Surrogate-model predictions for materials that may not exist:

Task: estimate the ML-r²SCAN with HSE06's shift result for amorphous Ga37Si23Ta23Al17 oxide (remark: a learned potential made the glass; this method failed a lab check).
Answer: predicted Tauc band gap 5.05 eV

Q: What does ML-r²SCAN with HSE06's shift give for amorphous Zr0.38Si0.3Y0.23La0.09O1.84 (remark: a learned potential made the glass; this method failed a lab check)?
A: The predicted Tauc band gap is 5.52 eV.

Q: What does ML-r²SCAN with HSE06's shift give for amorphous In0.45Sn0.42Al0.13O1.71 (remark: a learned potential made the glass; this method failed a lab check)?
A: The predicted Tauc band gap is 2.33 eV.

Q: What does ML-r²SCAN with HSE06's shift give for amorphous Si0.94La0.06OxNy (N/(N+O) = 0.94) (remark: a learned potential made the glass; this method failed a lab check)?
A: The predicted Tauc band gap is 4.48 eV.

Task: estimate the ML-r²SCAN with HSE06's shift result for amorphous Hf58S42 (remark: a learned potential made the glass; this method failed a lab check).
Answer: predicted Tauc band gap 2.98 eV

Q: What does ML-r²SCAN with HSE06's shift give for amorphous Si0.74Ba0.26OxNy (N/(N+O) = 0.05) (remark: a learned potential made the glass; this method failed a lab check)?
A: The predicted Tauc band gap is 5.91 eV.

Task: estimate the ML-r²SCAN with HSE06's shift result for amorphous Hf0.75Ge0.25O2 (remark: a learned potential made the glass; this method failed a lab check).
Answer: predicted Tauc band gap 5.29 eV

Q: What does ML-r²SCAN with HSE06's shift give for amorphous Ga20Ge56Se24 (remark: a learned potential made the glass; this method failed a lab check)?
A: The predicted Tauc band gap is 0.70 eV.

Q: What does ML-r²SCAN with HSE06's shift give for amorphous Zr0.69La0.21Si0.1O1.895 (remark: a learned potential made the glass; this method failed a lab check)?
A: The predicted Tauc band gap is 5.27 eV.

Task: estimate the ML-r²SCAN with HSE06's shift result for amorphous B64Si18Li18 oxide (remark: a learned potential made the glass; this method failed a lab check).
Answer: predicted Tauc band gap 7.58 eV

Task: estimate the ML-r²SCAN with HSE06's shift result for amorphous Ni54Hf26Mo20 oxide (remark: a learned potential made the glass; this method failed a lab check).
Answer: predicted Tauc band gap 3.79 eV

Q: What does ML-r²SCAN with HSE06's shift give for amorphous Al0.7Ta0.2Si0.1O1.75 (remark: a learned potential made the glass; this method failed a lab check)?
A: The predicted Tauc band gap is 5.12 eV.

Task: estimate the ML-r²SCAN with HSE06's shift result for amorphous Al0.68P0.32O1.82 (remark: a learned potential made the glass; this method failed a lab check).
Answer: predicted Tauc band gap 6.53 eV

Q: What does ML-r²SCAN with HSE06's shift give for amorphous Zn0.81Y0.19O1.095 (remark: a learned potential made the glass; this method failed a lab check)?
A: The predicted Tauc band gap is 2.67 eV.

Q: What does ML-r²SCAN with HSE06's shift give for amorphous Si0.5Mg0.42Y0.08O1.54 (remark: a learned potential made the glass; this method failed a lab check)?
A: The predicted Tauc band gap is 6.14 eV.

Task: estimate the ML-r²SCAN with HSE06's shift result for amorphous Hf0.56Sc0.23Sr0.21O1.675 (remark: a learned potential made the glass; this method failed a lab check).
Answer: predicted Tauc band gap 5.50 eV

Q: What does ML-r²SCAN with HSE06's shift give for amorphous W65Ti17Si10Hf8 oxide (remark: a learned potential made the glass; this method failed a lab check)?
A: The predicted Tauc band gap is 4.10 eV.

Q: What does ML-r²SCAN with HSE06's shift give for amorphous Si0.65Al0.25Mg0.1O1.775 (remark: a learned potential made the glass; this method failed a lab check)?
A: The predicted Tauc band gap is 6.54 eV.

Task: estimate the ML-r²SCAN with HSE06's shift result for amorphous Ge23Se10Te67 (remark: a learned potential made the glass; this method failed a lab check).
Answer: predicted Tauc band gap 0.66 eV

Task: estimate the ML-r²SCAN with HSE06's shift result for amorphous Nb0.54Y0.31Ge0.15O2.115 (remark: a learned potential made the glass; this method failed a lab check).
Answer: predicted Tauc band gap 4.43 eV

Q: What does ML-r²SCAN with HSE06's shift give for amorphous As6Se30Te64 (remark: a learned potential made the glass; this method failed a lab check)?
A: The predicted Tauc band gap is 0.62 eV.

Q: What does ML-r²SCAN with HSE06's shift give for amorphous Y0.77Si0.23O1.615 (remark: a learned potential made the glass; this method failed a lab check)?
A: The predicted Tauc band gap is 5.66 eV.

Q: What does ML-r²SCAN with HSE06's shift give for amorphous W57Al38Si5 oxide (remark: a learned potential made the glass; this method failed a lab check)?
A: The predicted Tauc band gap is 4.29 eV.

Q: What does ML-r²SCAN with HSE06's shift give for amorphous Mg0.68La0.32O1.16 (remark: a learned potential made the glass; this method failed a lab check)?
A: The predicted Tauc band gap is 4.95 eV.